Q: What does ML-r2SCAN meta-GGA give for As₃MgN₅O₂Sr (space group P2₁/c)?
A: The εs is 10.3.

Q: What does ML-r2SCAN+rVV10 give for F₆SiSr (10-2) (space group P-1)?
A: The ionization potential is 9.38 eV.

Q: What does ML-r2SCAN+rVV10 give for CaI₄S₂Te (space group Imma)?
A: The estimated band-gap energy is 0.92 eV.

Q: What does ML-r2SCAN with HSE06 band edges give for a F-on-S substitution (F_S) in Ir₂S₃ (space group Pbcn) (remark: further charges may be stable)?
A: The trap level Et − Ev (+/0) is 1.16 eV.

Task: estimate the ML-r2SCAN with hybrid band edges result for amorphous Al0.5Si0.5O0.7N0.7 on 4H-SiC (remark: a learned potential made the glass; this method failed a lab check).
Answer: CBO (Al₀.₅Si₀.₅O₀.₇N₀.₇ − 4H-SiC) 1.35 eV

Q: What does ML-r2SCAN+rVV10 give for Sn6As2GaSe3 (space group C2/m)?
A: The bare plasma frequency ωpl is 4.63 eV.

Task: estimate the ML-r2SCAN meta-GGA result for N₆W₃Y (11-22) (space group P6₃22).
Answer: surface energy γ 1.00 J/m²

Task: estimate the ML-r2SCAN with HSE06 band edges result for CuGa₂ on AlN (0001) (remark: this method failed a lab check).
Answer: electron Schottky barrier 2.54 eV

Q: What does ML-HSE06 + SOC give for the Si₀.₅₃₁₂₅Ge₀.₄₆₈₇₅–Si₀.₉₃₇₅Ge₀.₀₆₂₅ heterointerface, (110) orientation, at the in-plane lattice constant of Pb (remark: this method failed a lab check)?
A: The CBO (Si₀.₉₃₇₅Ge₀.₀₆₂₅ − Si₀.₅₃₁₂₅Ge₀.₄₆₈₇₅) is -0.08 eV.

Task: estimate the ML-DFT (PBEsol) result for Ir₂ScZr (210) (space group Fm-3m).
Answer: workfunction 3.72 eV

Q: What does ML-r2SCAN meta-GGA give for Ca3FeNi2O6 (space group R-3)?
A: The formation enthalpy is -2.19 eV atom⁻¹.

Q: What does ML-r2SCAN meta-GGA give for MgNiO₂ (space group Pmc2₁) (remark: without LO-TO splitting)?
A: The maximum zone-center phonon frequency (no LO-TO splitting) is 577 cm⁻¹.